Machine-learning estimates, not calculations

At the surrogate hybrid DFT (HSE06) level, La on Zn's site next to Li on Zn's site in zinc-blende ZnSe (space group F-43m) shows an association energy for La<sub>Zn</sub><sup>+1</sup> + Li<sub>Zn</sub><sup>-1</sup> → (La<sub>Zn</sub>–Li<sub>Zn</sub>)<sup>0</sup> (positive means attraction) of 0.45 eV.
According to ML-estimated hybrid DFT (HSE06), a substitutional Cl impurity at the O site adjacent to a substitutional Nb impurity at the Zr site in monoclinic ZrO<sub>2</sub> has an association energy for Cl<sub>O</sub><sup>-1</sup> + Nb<sub>Zr</sub><sup>-1</sup> → (Cl<sub>O</sub>–Nb<sub>Zr</sub>)<sup>-2</sup> (positive means attraction) of 0.53 eV.
According to ML-predicted hybrid DFT (HSE06), a substitutional In impurity at the W site adjacent to a substitutional Re impurity at the W site in tungstenite (WS<sub>2</sub>) (space group P6<sub>3</sub>/mmc) (remark: shallow levels aren't counted) has a trap level E<sub>t</sub> − E<sub>v</sub> (-1/0) of 0.05 eV.
According to ML-hybrid DFT (HSE06), a substitutional Mg impurity at the Ge site adjacent to vanadium at an interstitial site in tetragonal GeO<sub>2</sub> (remark: shallow levels aren't counted) has a trap level E<sub>t</sub> − E<sub>v</sub> (+1/+2) of 0.21 eV.
At the estimated hybrid DFT (HSE06) level, a substitutional Cl impurity at the O site adjacent to a substitutional Cu impurity at the Ti site in anatase TiO<sub>2</sub> shows an association energy for Cl<sub>O</sub><sup>+7</sup> + Cu<sub>Ti</sub><sup>-1</sup> → (Cl<sub>O</sub>–Cu<sub>Ti</sub>)<sup>+6</sup> (positive means attraction) of 2.26 eV.
At the ML-predicted hybrid DFT (HSE06) level, C on a lattice site adjacent to O on a lattice site in diamond cubic Si (space group Fd-3m) shows an association energy for C<sub>Si</sub><sup>0</sup> + O<sub>Si</sub><sup>-1</sup> + e⁻ → (C<sub>Si</sub>–O<sub>Si</sub>)<sup>-2</sup> (positive means attraction) of 1.24 eV.
At the estimated hybrid DFT (HSE06) level, Co on C's site next to Mg on Si's site in 4H-SiC (space group P63mc) shows an association energy for Fermi level in the middle of the gap (positive means attraction) of 1.81 eV.
At the ML-estimated hybrid DFT (HSE06) level, a substitutional C impurity at the B site adjacent to a substitutional Y impurity at the B site in c-BN shows an association energy for C<sub>B</sub><sup>+1</sup> + Y<sub>B</sub><sup>0</sup> → (C<sub>B</sub>–Y<sub>B</sub>)<sup>+1</sup> (positive means attraction) of 0.5 eV.